Estimates from a network trained on simulations for possibly hypothetical materials (not calculations)

formula & space group & case & method & remark & result \\
\hline
Ti2NbO5N & P21/c & O vacancy & ML-DD-RSH-CAM & further charges may be stable & ε(+/0) − E$_{v}$ 3.42 eV \\
Rh$_{2}$Ba$_{3}$Se$_{6}$S$_{2}$ & C2/m & (11-1) surface & ML-RPBE & - & RPBE adsorption energy of O 1.13 eV \\
NbNi$_{12}$Al$_{3}$ & P31m & (2-1-11) surface & ML-r2SCAN & - & vacuum work function 4.87 eV \\
Ca$_{2}$MgHgS$_{4}$ & P-1 & temperature: 300 & ML-r2SCAN+rVV10 & - & isotope-pure κ$_{ph}$ at T = 300 K, averaged over directions (BTE, r2SCAN) 1.53 W/m·K \\
SiAsSeS glass (atomic ratio Si:As:Se:S = 9:46:30:15) & - & - & an ML model of a learned potential & - & specific mass 3.66 g/cm3 \\
Zr2TeSe3 & Pnnm & - & ML-r2SCAN+rVV10 & - & predicted energy gap 0.12 eV \\
YScZrO5 & P4mm & - & ML-HSE06 & - & predicted energy gap 4.69 eV \\
AlAs$_{1-x}$Sb$_{x}$ (x = 0.3125)/In$_{0.375}$Ga$_{0.625}$As$_{0.0625}$P$_{0.9375}$, pseudomorphic on Ge(110) & - & - & ML-HSE06 with spin–orbit coupling & this method failed a lab check & band offset VBM(AlAs$_{0.6875}$Sb$_{0.3125}$) − VBM(In$_{0.375}$Ga$_{0.625}$As$_{0.0625}$P$_{0.9375}$) 0.50 eV \\
Zr2Si3 & Fdd2 & (110) surface & ML-r2SCAN & - & vacuum work function 4.19 eV \\
Ga(010) on TaN-ended Ta2N(−12−11) (ε-Fe2N structure) & - & - & ML-r2SCAN+rVV10 & this method failed a lab check & ideal work of separation 2.81 J m-2 \\
SrTiO$_{3}$/CaTiO$_{3}$, pseudomorphic on SrTiO$_{3}$(001) & - & - & an ML model of a dielectric-dependent hybrid with spin–orbit coupling & this method failed a lab check & band offset CBM(CaTiO$_{3}$) − CBM(SrTiO$_{3}$) 0.15 eV \\
Zn$_{3}$RhGa$_{3}$ & C2/m & - & ML-r2SCAN & - & Drude plasma energy ħΩ_p 5.39 eV \\
Sc$_{2}$ZrFeOs$_{4}$ & P4/mmm & (113) surface & ML-r2SCAN & - & vacuum work function 3.93 eV \\
TaAl$_{2}$VRh$_{3}$ & P-3m1 & - & ML-r2SCAN & - & predicted energy gap 0.00 eV \\
BaCu$_{3}$O$_{4}$ & Pm-3n & - & ML-r2SCAN+U & - & formation energy per atom -1.28 eV atom⁻¹ \\
Mg$_{2}$VO$_{4}$ & Pmma & - & ML-r2SCAN & - & formation energy per atom -2.86 eV atom⁻¹ \\
Sr$_{4}$CaF$_{10}$ & I4/m & (310) surface, from the bulk band edges & ML-HSE06 & - & ionization potential 9.08 eV \\
ScAgSe$_{2}$ & P-3m1 & - & ML-r2SCAN+rVV10 & - & modulus of rigidity (G) 22.2 GPa \\
Ti$_{2}$Pd$_{3}$ in contact with N-terminated diamond (001) & - & - & ML-r2SCAN & - & interface energy 1.94 J m-2 \\
Hf$_{2}$VTe$_{2}$ & P-62c & - & ML-PBEsol with spin–orbit coupling & - & ρ(300 K) 121 μΩ-cm \\
Ho2Mn2Fe15 & R-3m & - & ML-r2SCAN & 4f levels left out & predicted energy gap 0.00 eV \\
Rb$_{2}$Na$_{2}$TiO$_{4}$ & P-1 & - & ML-r2SCAN & - & static k value 7.5 \\
Ag$_{2}$CoSnS$_{4}$ & P1 & - & ML-r2SCAN & - & isotope-pure κ$_{ph}$ at T = 300 K, averaged over directions (BTE, r2SCAN) 0.87 W/m·K \\
YScPt & P-62m & - & ML-r2SCAN & - & predicted energy gap 0.00 eV \\